Compound; Space group; System; Functional; Remark; Result
Ba2SrO3; Fddd; (103) surface, from the bulk band edges; ML-DFT-HSE06; -; IP 4.0 eV
Mg6CuSi; Amm2; Si_Mg + Mg_Si antisite pair, charge: 0; ML-DFT-r2SCAN; -; site-exchange energy for two neighboring atoms 0.9 eV
face-centered cubic palladium; -; Mn as a dilute alloying solute; ML-DFT-r2SCAN; -; solution energy relative to the elemental solute -1.6 eV
interface between TaN and Ga2AsP(110); -; -; ML-DFT-r2SCAN; -; specific interface energy γi -0.2 J/m^2
CdInAsS; R3m; Si_As; ML-r2SCAN+rVV10 with HSE06 band edges; further charges may be stable; charge-state transition level (0/+1) referenced to the VBM 0.0 eV
YCo3(BO3)4; R32; -; ML-DFT-r2SCAN; -; low-frequency dielectric constant 12
CsGeON; Pca21; -; ML-DFT-r2SCAN; -; mh 4 m_0
IrTi3O8; P2; -; ML-DFT-HSE06; without LO-TO splitting; highest-frequency Γ mode without LO–TO splitting 822 1/cm
Ru3SeI7; P63mc; -; ML-r2SCAN+rVV10; -; mh 6 m_0
Ba2MoGe; Fm-3m; -; ML-DFT-r2SCAN; -; estimated bandgap 0.0 eV
La5Cu2Ag5; C2/m; -; ML-DFT-r2SCAN; -; bulk modulus B0 54 GPa
interface between Au5Sn and 6H-SiC(000-1); -; -; ML-r2SCAN with HSE06 band edges; this method failed a lab check; Ec − EF at the interface 1.0 eV